C<sub>6</sub>H<sub>8</sub>Cl<sub>2</sub>N<sub>2</sub>Pt (P2/c)
functional: ML-r²SCAN+rVV10
density: 2.87 g/cm³

Mn<sub>4</sub>VFeRu<sub>2</sub> (Pm)
functional: ML-r²SCAN
bulk over shear modulus: 1.94